Predictions of a model fitted to DFT for possibly hypothetical materials (not simulated directly):

* HfCu₂K₂Se₄ (P4₃32, cubic), missing selenium atom: ML-DFT-HSE06 (remark: further charges may be stable) (0/−1) acceptor level above the valence band 2.5 eV
* CaAl2O4 (P21/m), N on O's site: ML-DFT-HSE06 (remark: further charges may be stable) (0/−1) acceptor level above the valence band 2.3 eV
* Sn₂Ba₃ (P4₃2₁2, tetragonal), tin-site aluminum: ML-DFT-HSE06 (remark: further charges may be stable) (0/−1) acceptor level above the valence band 0.4 eV
* AgCaSbTe₃ (P2₁/m, monoclinic), calcium-site scandium: ML-DFT-HSE06 (remark: further charges may be stable) (0/−1) acceptor level above the valence band 1.2 eV
* RhP2 (P21/c), S on P's site: ML-DD-RSH-CAM (remark: further charges may be stable) (0/−1) acceptor level above the valence band 0.8 eV
* MgKF₃ (Pm3̄m, cubic), magnesium-site lithium: ML-DD-RSH-CAM (remark: further charges may be stable) (0/−1) acceptor level above the valence band 3.7 eV
* B₂CS (P4̄m2, tetragonal), boron-site magnesium: ML-DFT-HSE06 (remark: further charges may be stable) (0/−1) acceptor level above the valence band 0.7 eV
* SrGeTeO₆ (P312, trigonal), tellurium-site nitrogen: ML-DFT-HSE06 (remark: further charges may be stable) (0/−1) acceptor level above the valence band 2.4 eV